Estimated by a model fitted to DFT

- periclase (MgO), Ni(i)–Ni(i): ML-predicted DFT-HSE06 (remark: shallow levels aren't counted) transition level above valence band (+1/0) 4.12 eV
- bixbyite In2O3, W(In)–Na(In): surrogate DFT-HSE06 binding energy (positive if they attract) (Na_In(-1) + W_In(+3) → Na_In–W_In(+2)) 1.71 eV
- beta-Ga2O3 [C2/m], H(i)–C(i): surrogate DFT-HSE06 binding energy (positive if they attract) (C_i(+1) + H_i(+1) → C_i–H_i(+2)) -0.19 eV
- AlN [P63mc], Te migration by the interstitial mechanism, wurtzite, charge +2: estimated DFT-r2SCAN migration barrier 1.55 eV